In place of calculations or measurements, all entries below give a machine-learned model's estimate of what the named method would yield. Some random noise has been added.

The binding energy (positive if they attract) (between neutral defects) obtained with ML-estimated HSE06 for S on O's site next to interstitial Al in HfO2 (Pca21) is 0.5 eV.
Our ML-estimated HSE06 estimate of the pair binding energy for neutral defects (positive if bound) for the antimony-niobium pair (Sb<sub>O</sub>–Nb<sub>Al</sub>) in θ-Al<sub>2</sub>O<sub>3</sub> (C2/m) is 4.00 eV.
ML-estimated r2SCAN | Cu(001) on VSi-terminated V3Si(001) with 5.7 atoms/nm² of F between them (remark: not checked against measurements) | work of separation (relaxed, with the impurity staying on whichever surface gives the lower energy) | about 0.8 J m⁻²
Evaluating the cluster binding energy (isolated neutral vacancy and dopants minus the neutral cluster) for a vacant site bordered by four Te in substitutional positions in diamond cubic silicon with ML-estimated HSE06 gives about 11.06 eV.
Turning to a Cr–Cr defect pair (Cr_Si–Cr_Si) in Si, the ML-estimated HSE06 E_bind (neutral defects, positive means attraction) amounts to 2.2 eV.
Applied to a gold–cadmium defect pair (Au_i–Cd_W) in 2H-tungsten disulphide (P6_3/mmc), ML-estimated HSE06 gives the binding energy E_b for neutral pair from neutral constituents (isolated defects minus complex) as about 1.5 eV.
In ML-estimated r2SCAN, the best-site segregation energy associated with interstitial O located at the SiGe(110)/Zn (hcp) boundary (remark: an idealized interface) is -0.74 eV.
The predicted film-substrate work of separation (including relaxation, with the impurity remaining on the surface where it is more stable) for the Co(0001)/rutile-type TiO2(100) junction incorporating 6.2 Mn atoms per square nanometre (remark: this method failed a lab check: a work of adhesion's change between two substrates), using ML-estimated r²SCAN+rVV10, is 1.26 J m⁻².
Here the binding energy (cost of moving the two defects far apart, all species neutral) for a pair of adjacent defects in 1L-WSe2 comprising an added Ni atom on top of the layer and the Ba_W substitutional defect is given by ML-estimated HSE06 as 1.84 eV.
